Surrogate-model predictions

1. polar orthorhombic hafnium(IV) oxide (#29), Se replacing O adjacent to Ta replacing Hf: ML-estimated HSE (remark: shallow levels aren't counted) E(3+/+) - E_VBM 1.54 eV